Approximate values: calculated results with some random noise added.

Evaluating the segregation energy at the deepest site for Ga solute in Ni at 450 K with approximate r2SCAN gives about -0.2 eV.
What does approximate r2SCAN give for the segregation energy at the deepest site of Sc in Pd at 900 K? -0.29 eV.
Going by approximate r2SCAN, the segregation energy at the deepest site for N solute in Ni at 650 K should be about -0.83 eV.
The table lists the approximate r2SCAN segregation energy at the deepest site for Zn dissolved in Co (hcp) at 400 K as about -0.61 eV.
For Mn solute in Pt at 700 K, we find the approximate r2SCAN segregation energy at the deepest site to be -0.14 eV.
We consider Zn solute in Pt at 650 K, for which the approximate r2SCAN segregation energy at the deepest site is about -0.07 eV.
Property: segregation energy at the deepest site; system: P solute in Ir at 800 K; approximate r2SCAN value: -2.37 eV.
The short answer is that the approximate r2SCAN segregation energy at the deepest site for Na in Mo at 550 K is -0.98 eV.
System: Al solute in Cu at 850 K; functional: approximate r2SCAN; segregation energy at the deepest site: -0.42 eV.
The approximate r2SCAN number for the segregation energy at the deepest site of B solute in Mo at 600 K is about -3.94 eV.
Next is F solute in Ti at 900 K, where approximate r2SCAN puts the segregation energy at the deepest site at about -0.12 eV.
Note that the approximate r2SCAN segregation energy at the deepest site for Tl solute in Ru at 450 K is about -1.27 eV.
